{"compound": "SiPd2Au", "space_group": "I4/mmm", "method": "ML-DFT-r2SCAN", "predicted energy band gap [eV]": 0.00}
{"compound": "Mg2Sc2S5", "space_group": "P6_3/mmc", "method": "ML-r²SCAN+rVV10", "predicted energy band gap [eV]": 1.74}